Machine-learning estimates for real and hypothetical materials (not first-principles results)

We ran ML-r2SCAN on a (11-28)-oriented hexagonal TaAmP2 surface (space group #194) and found that its work function is 3.6 eV.
We ran an ML model of the study of adsorption in HSE06+D4 (starting from r2SCAN's structures) on a (10-10)-oriented hexagonal GaAlZn4O7 surface (space group #194) and found that its adsorption energy of H by HSE06+D4 is 0.3 eV.